# Predictions of a model fitted to DFT

We ran ML-DFT-r2SCAN on SnGeSe2 (space group Cm) and found that its Debye temperature is 201 K.
We ran ML-DFT-r2SCAN on CaMgNi$_{3}$As$_{8}$Au$_{3}$ (space group R$\bar{3}$m, rhombohedral) and found that its Debye temperature is 227 K.
When La$_{4}$Ti$_{3}$O$_{12}$ (space group R$\bar{3}$, rhombohedral) is calculated with ML-DFT-r2SCAN, the Debye temperature is 503 K.
When NbZn$_{3}$In$_{3}$B$_{3}$Rh$_{7}$ (space group P4/mmm, tetragonal) is calculated with ML-DFT-r2SCAN, the Debye temperature is 391 K.
We ran ML-r²SCAN+rVV10 on In2As3P3 (space group R3m) and found that its Debye temperature is 264 K.
We ran ML-r²SCAN+rVV10 on C$_{6}$H$_{8}$Be$_{2}$F$_{6}$N$_{4}$ (space group C2/c, monoclinic) and found that its Debye temperature is 408 K.
We ran ML-DFT-r2SCAN on Ba$_{6}$Mg$_{5}$Bi (space group Cmmm, orthorhombic) and found that its Debye temperature is 166 K.
When Y$_{3}$Hf$_{7}$Ga$_{2}$ (space group R$\bar{3}$m, rhombohedral) is calculated with ML-DFT-r2SCAN, the Debye temperature is 254 K.
When Sr$_{5}$Cu$_{30}$Te$_{6}$P$_{10}$Se$_{9}$ (space group C2/m, monoclinic) is calculated with ML-DFT-r2SCAN, the Debye temperature is 283 K.
When OBr$_{2}$ (space group C2/c, monoclinic) is calculated with ML-r²SCAN+rVV10, the Debye temperature is 141 K.
We ran ML-DFT-r2SCAN on Sc$_{4}$NiPd$_{2}$Zn (space group R$\bar{3}$m, rhombohedral) and found that its Debye temperature is 324 K.
We ran ML-DFT-r2SCAN on HfZr$_{3}$W$_{3}$N$_{4}$ (space group Pmmn, orthorhombic) and found that its Debye temperature is 508 K.
When Ti7P7Rh9 (space group Ccc2) is calculated with ML-DFT-r2SCAN, the Debye temperature is 457 K.
When Ba$_{18}$Cu$_{8}$Ni$_{2}$Ir$_{7}$ (space group Pnnm, orthorhombic) is calculated with ML-DFT-r2SCAN, the Debye temperature is 153 K.
When TlV(WO$_{4}$)$_{2}$ (space group C2/m, monoclinic) is calculated with ML-r²SCAN+U, the Debye temperature is 291 K.
When Cs2Ba4SbN21 (space group P312) is calculated with ML-DFT-r2SCAN, the Debye temperature is 222 K.
When La2Mn6AlSn2Pd14 (space group Fmm2) is calculated with ML-DFT-r2SCAN, the Debye temperature is 271 K.
When Zr6Si2P (space group P-62m) is calculated with ML-DFT-r2SCAN, the Debye temperature is 446 K.
When CaLa$_{2}$Pt$_{3}$ (space group P4/mmm, tetragonal) is calculated with ML-DFT-r2SCAN, the Debye temperature is 181 K.
When Ba$_{7}$CaMg$_{40}$Hg$_{16}$ (space group Amm2, orthorhombic) is calculated with ML-DFT-r2SCAN, the Debye temperature is 211 K.
We ran ML-DFT-r2SCAN on YFeSiN (space group P4/nmm, tetragonal) and found that its Debye temperature is 534 K.
When Sn5Ir (space group Cmmm) is calculated with ML-DFT-r2SCAN, the Debye temperature is 206 K.
When CaLaB$_{4}$Sn$_{2}$ (space group P$\bar{6}$m2, hexagonal) is calculated with ML-DFT-r2SCAN, the Debye temperature is 391 K.
When GdMn$_{2}$Ge$_{2}$ (space group I4/mmm, tetragonal) is calculated with ML-DFT-r2SCAN, the Debye temperature is 340 K.